Rough figures, taken from calculations and perturbed at random

## aluminum nitride, complex of a missing nitrogen atom and a sulfur dopant on a nitrogen site (V_{N}–S_{N})
approximate DFT-HSE06 results
E_bind (> 0 is attractive) for Fermi level in the middle of the gap: -0.36 eV

## hafnon (hafnium silicate), complex of a lanthanum dopant on a hafnium site and a fluorine dopant on an oxygen site (La_{Hf}–F_{O})
approximate DFT-HSE06 results
E_bind (> 0 is attractive) for (F_{O}–La_{Hf})⁺ formed from F_{O}⁺ + La_{Hf}⁰: 0.51 eV

## cubic yttria, complex of a silicon dopant on an yttrium site and a nitrogen dopant on an oxygen site (Si_{Y}–N_{O})
approximate DFT-HSE06 results
remark: N_O–Si_Y(+5) has rearranged away from the named sites; N_O–Si_Y(+5) may not be converged
E_bind (> 0 is attractive) for (N_{O}–Si_{Y})⁵⁺ formed from N_{O}⁴⁺ + Si_{Y}⁺: 1.21 eV

## 4H-SiC (P63mc), Mg on Si's site next to Ti on Si's site
approximate DFT-HSE06 results
E_bind (> 0 is attractive) for Fermi level at the conduction band minimum: -0.11 eV

## MgO (Fm-3m), B on Mg's site next to Li on Mg's site
approximate DFT-HSE06 results
E_bind (> 0 is attractive) for (B_{Mg}–Li_{Mg})⁰ formed from B_{Mg}⁺ + Li_{Mg}⁻: 1 eV

## monoclinic hafnia (P21/c, #14), complex of a native oxygen interstitial and a sulfur dopant on an oxygen site (O_{i}–S_{O})
approximate DFT-HSE06 results
remark: S_O–O_i(0) has rearranged away from the named sites
E_bind (> 0 is attractive) for neutral pair from neutral constituents: 1.3 eV

## quartz (silica) (P3221, #154), complex of fluorine at an interstitial site and an aluminum dopant on a silicon site (F_{i}–Al_{Si})
approximate DFT-HSE06 results
remark: Al_Si–F_i can rearrange into a lower defect; F_i can rearrange into a lower defect
E_bind (> 0 is attractive) for (Al_{Si}–F_{i})⁻ formed from Al_{Si}⁻ + F_{i}⁰: 0.8 eV

## IGZO (P2/m, #10), complex of a lithium dopant on a zinc site and a fluorine dopant on an oxygen site (Li_{Zn}–F_{O}), an ordered alloy
approximate DFT-HSE06 results
E_bind (> 0 is attractive) for (F_{O}–Li_{Zn})⁰ formed from F_{O}⁺ + Li_{Zn}⁻: 1.01 eV

## C (Fd-3m), Ge on C's site next to S on C's site
approximate DFT-HSE06 results
E_bind (> 0 is attractive) for (Ge_{C}–S_{C})⁺ formed from Ge_{C}⁰ + S_{C}⁺: -0.52 eV

## monoclinic ZrO2 (P21/c), Sc on Zr's site next to Y on Zr's site
approximate DFT-HSE06 results
remark: the host may rearrange around Sc_Zr–Y_Zr(0)
E_bind (> 0 is attractive) for (Sc_{Zr}–Y_{Zr})⁰ formed from Sc_{Zr}⁰ + Y_{Zr}⁰: 1.35 eV

## β-Ga2O3 (C2/m), Ti on Ga's site next to a vacancy of Ga
approximate DFT-HSE06 results
remark: v_Ga can rearrange into a lower defect
E_bind (> 0 is attractive) for (Ti_{Ga}–V_{Ga})⁰ formed from Ti_{Ga}⁺ + V_{Ga}⁻: 1.38 eV

## wurtzite GaN (P63mc), B on Ga's site next to Li on Ga's site
approximate DFT-HSE06 results
E_bind (> 0 is attractive) for (B_{Ga}–Li_{Ga})⁻ formed from B_{Ga}⁰ + Li_{Ga}⁻: 0.29 eV

## hexagonal lanthana, complex of a native oxygen interstitial and a silicon dopant on a lanthanum site (O_{i}–Si_{La})
approximate DFT-HSE06 results
remark: the host may rearrange around Si_La–O_i(-3)
E_bind (> 0 is attractive) for (Si_{La}–O_{i})³⁻ formed from Si_{La}⁻ + O_{i}²⁻: 0.63 eV

## ordered Hf0.5Zr0.5O2 (Pc, #7), complex of a fluorine dopant on an oxygen site and a fluorine dopant on an oxygen site (F_{O}–F_{O}), an ordered alloy
approximate DFT-HSE06 results
E_bind (> 0 is attractive) for neutral pair from neutral constituents: -0.14 eV

## diamond cubic Si (Fd-3m), As on Si's site next to Pt on Si's site
approximate DFT-HSE06 results
E_bind (> 0 is attractive) for neutral pair from neutral constituents: 1.15 eV

## alpha-Al2O3 (R-3c), Si on Al's site next to a vacancy of Al
approximate DFT-HSE06 results
remark: Si_Al–v_Al can rearrange into a lower defect; v_Al can rearrange into a lower defect
E_bind (> 0 is attractive) for Fermi level in the middle of the gap: 1.42 eV

## wurtzite beryllium oxide (P63mc, #186), oxygen divacancy (V_{O}–V_{O})
approximate DFT-HSE06 results
remark: v_O–v_O(+4) may not be converged
E_bind (> 0 is attractive) for Fermi level at the valence band maximum: -2.1 eV

## 2H-molybdenum disulphide (P63/mmc, #194), complex of hydrogen at an interstitial site and a titanium dopant on a molybdenum site (H_{i}–Ti_{Mo})
approximate DFT-HSE06 results
E_bind (> 0 is attractive) for neutral pair from neutral constituents: 1.52 eV

## rutile tin dioxide, complex of a nitrogen dopant on an oxygen site and a fluorine dopant on an oxygen site (N_{O}–F_{O})
approximate DFT-HSE06 results
E_bind (> 0 is attractive) for (F_{O}–N_{O})⁰ formed from F_{O}⁺ + N_{O}⁻: 0.57 eV

## BN (F-43m), C on B's site next to a vacancy of B
approximate DFT-HSE06 results
E_bind (> 0 is attractive) for neutral pair from neutral constituents: 4.24 eV

## zinc oxide, complex of a missing oxygen atom and a chlorine dopant on an oxygen site (V_{O}–Cl_{O})
approximate DFT-HSE06 results
E_bind (> 0 is attractive) for Fermi level at the valence band maximum: -0.69 eV

## 2H-tungsten disulfide, complex of a chlorine dopant on a sulfur site and a chlorine dopant on a sulfur site (Cl_{S}–Cl_{S})
approximate DFT-HSE06 results
E_bind (> 0 is attractive) for (Cl_{S}–Cl_{S})⁺ formed from Cl_{S}⁰ + Cl_{S}⁺: 0.27 eV

## zincblende Si0.5Ge0.5, complex of oxygen at an interstitial site and an antimony dopant on a silicon site (O_{i}–Sb_{Si}), an ordered alloy
approximate DFT-HSE06 results
E_bind (> 0 is attractive) for (Sb_{Si}–O_{i})⁺ formed from Sb_{Si}⁺ + O_{i}⁰: -0.22 eV

## rhombohedral LAO (R-3c, #167), complex of hydrogen at an interstitial site and a calcium dopant on a lanthanum site (H_{i}–Ca_{La})
approximate DFT-HSE06 results
E_bind (> 0 is attractive) for (Ca_{La}–H_{i})⁺ formed from Ca_{La}⁰ + H_{i}⁺: 0.69 eV

## cubic calcium fluoride, complex of a sodium dopant on a calcium site and a sodium dopant on a calcium site (Na_{Ca}–Na_{Ca})
approximate DFT-HSE06 results
E_bind (> 0 is attractive) for (Na_{Ca}–Na_{Ca})²⁻ formed from Na_{Ca}⁻ + Na_{Ca}⁻: -0.46 eV

## zinc selenide, complex of a missing selenium atom and an indium dopant on a zinc site (V_{Se}–In_{Zn})
approximate DFT-HSE06 results
E_bind (> 0 is attractive) for neutral pair from neutral constituents: 1.29 eV

## alpha-quartz GeO2 (P3121), P on Ge's site next to P on Ge's site
approximate DFT-HSE06 results
E_bind (> 0 is attractive) for Fermi level at the host's own trapped hole's level: -0.82 eV